Estimates, from a fitted model

# ML-estimated formation enthalpy [eV/atom]; ML-estimated coefficient of thermal conductivity [W/(m K)]; ML-estimated bulk modulus [GPa]; ML-estimated Youngs modulus [GPa]
Hg₃SeI₃Br is -0.39 0.26 18.6 21.2
Ta₃S is -0.53 2.8 219 233
CaH4SeO6 (space group C2/c) is -1.48 1.4 40.4 44.1
MgSb₂S₄ is -0.67 1.4 28.4 37.2
Al₃Ag₅F₁₄ is -2.63 1.4 62 57
Sn₃Ni₂Cs₂I₆Br₁₂ is -0.85 0.44 12.6 16.9
GePd2 is -0.55 28 158 120
Al₃Tb is -0.46 37 75 122
Ce₂O is -2.07 10 64 93
CaNaF₃ is -3.72 3.7 57 78
Ti₄Ca₆I₂O₂₁ is -2.79 1.6 137 185
LiLaO2 is -3.13 2.9 101 132
CdLi₂I₄ is -1.13 0.70 14.6 17.9
EuOF (space group P4/nmm) is -3.81 4.6 127 144
K2LiScCl6 is -2.35 1.3 22.4 32.0
GaRbH₄ is -0.23 2.0 10.1 14.7
Co₃CdBr₆Cl₂ is -0.86 1.2 17.5 23.0
ZnNa₂O₂ is -1.64 4.5 62 79
CIAs is 0.70 3.9 10.3 15.6
Rh₂Mg is -0.26 24 158 144
cubic NiO₂ (space group Fm3̄m) is -0.73 57 88 149
CsAlH₂CS₅ is -0.68 1.1 12.6 16.8
Mg₂H₁₁ is 0.00 5.4 14.5 29.0
orthorhombic CuLi₂S₂ (space group Immm) is -0.97 7.7 49.4 60
TlTiTe₂ is -0.63 1.0 34.2 46.6
Mg₅Sb is -0.19 31 39.0 46.6
cubic VPd₂Si (space group Fm3̄m) is -0.48 9 176 121
GdZn12 is -0.23 33 83 133
SiS4Si3 is -0.59 10 28.2 51
HfNd₂BaN₄ is -1.58 2.6 110 143
Cs₂GeI₆ is -0.98 0.43 11.4 13.5
Cd₃Ag₃SBr₇ is -0.75 0.36 28.6 27.4